Machine-learning estimates, not calculations

Crystal, Method, Remark, W_sep [J m-2]
MoSi2(110)/RbTmS2(10-14), ML-r2SCAN+rVV10, this method failed a lab check: work of separation, 1.12
GaP(100)/NdOCl(001), ML-r2SCAN+rVV10, -, 0.55
Pm-3m Ti3InN(100) on Fm-3m KBr(100), ML-r2SCAN+rVV10, this method failed a lab check: work of separation, 0.32
Be(0001)/MgPSe3(0001), ML-r2SCAN+rVV10, this method failed a lab check: work of separation, 0.25
Pbam Y4C5(110) on P63/mmc Zr(10-10), ML-r2SCAN+rVV10, -, 2.63
AlTi4N3(0001)/SrTiO3(110), ML-r2SCAN+rVV10, this method failed a lab check: work of separation, 2.79
FeCo(110)/MnF2(100), ML-r2SCAN+rVV10, this method failed a lab check: work of separation, 0.96
ScAl3(111)/NbSe2(0001), ML-r2SCAN+rVV10, -, 1.66
AuSn(10-11)/Co2B(110), ML-r2SCAN+rVV10, -, 3.8
TmTl(100)/InPO4(011), ML-r2SCAN+rVV10, this method failed a lab check: work of separation, 3.7
Hf5Te4(100)/NdPdBi(110), ML-r2SCAN+rVV10, this method failed a lab check: work of separation, 1.03
I4/mmm K2UO4(001) on Fm-3m RbCl(100), ML-r2SCAN+rVV10, -, 0.23
Sr(001)/Sc2Si2O7(110) interface, ML-r2SCAN+rVV10, this method failed a lab check: a work of adhesion's change between two substrates, 0.71
P63/mmc Mg(10-11) on R-3m BaTiF6(01-12), ML-r2SCAN+rVV10, this method failed a lab check: work of separation, 0.8
HfSi2(001)/ThN(111), ML-r2SCAN+rVV10, -, 2.78
CoSn2(110)/MoSi2(001), ML-r2SCAN+rVV10, -, 2.39
I41md NbP(001) on I-4 Ti3Ge(110), ML-r2SCAN+rVV10, -, 3.81
hexagonal NbN(10-12)/WSi2(001), ML-r2SCAN+rVV10, -, 4.05
Pnma IrGe(101) on Pm-3m HfRu(100), ML-r2SCAN+rVV10, -, 4.67
SrSn(001)/Pb(100), ML-r2SCAN+rVV10, -, 0.86
Pb(111)/rutile-structured SiO2(100) interface, ML-r2SCAN+rVV10, this method failed a lab check: a work of adhesion's change between two substrates, 0.37
SiO2(101) (P41212)/AlF3(0001), ML-r2SCAN+rVV10, -, 2.61
I-42d AgGaSe2(101) on P-3m1 SnSe2(0001), ML-r2SCAN+rVV10, -, 0.27
Cr(100)/ThRh3(111), ML-r2SCAN+rVV10, -, 3.58